Machine-learning estimates, not calculations

crystal & functional & remark & work of separation [J/m²] \\
\hline
Fm-3m Ca(100) on Fm-3m Co2FeAl(110) & ML-predicted r2SCAN+rVV10 & - & 2.42 \\
TiRe(100) on Pt(111) & ML-predicted r2SCAN+rVV10 & - & 5.63 \\
hexagonal Co(10-10) on Ba2NF(10-14) & ML-predicted r2SCAN+rVV10 & this method failed a lab check: work of separation & 2.07 \\
Mo(110) on BaMg2As2(0001) & ML-predicted r2SCAN+rVV10 & this method failed a lab check: work of separation & 1.69 \\